Surrogate-model predictions

baddeleyite (ZrO2), Sr on Zr's site next to interstitial Li by ML-predicted HSE06 → stabilization energy of the pair in Sr_Zr(-2) + Li_i(+1) → Sr_Zr–Li_i(-1) 0.59 eV
antiferrodistortive SrTiO3, Mo on the Sr sublattice with a single Hf atom replacing Sr as its nearest neighbour by ML-estimated HSE06 → binding energy for E_F pinned at the host's own trapped hole's level 0 eV
α-Al2O3 [R-3c], extra, interstitial Fe atom beside a Ga atom occupying an Al site by ML-HSE06 → binding energy of the neutral pair 0.27 eV
zinc-blende InP, Ga_In-Co_i complex by surrogate HSE06 → binding energy (Fermi level at mid-gap) 0.1 eV
h-BN, Mg on the B site next to Ti at a B site by ML-HSE06 → binding energy (positive if they attract) (Mg_B(0) + Ti_B(+1) → Mg_B–Ti_B(+1)) 1.07 eV
β-Si3N4 [P63/m], Sc at a Si site beside an O atom occupying a N site by surrogate HSE06 → complex binding energy for total charge 0 1.61 eV
m-HfO2, nearest-neighbor pair of Zr on the Hf site and a P atom occupying an O site by ML-estimated HSE06 → binding energy (positive if they attract) (between neutral defects) 0.06 eV
CuAu-type InGaAs2, Hf at a site normally held by Ga adjacent to the Mo-on-Ga substitution, an ordered alloy by surrogate HSE06 → fixed-charge binding energy for Hf_Ga(+1) + Mo_Ga(0) → Hf_Ga–Mo_Ga(+1) 0.08 eV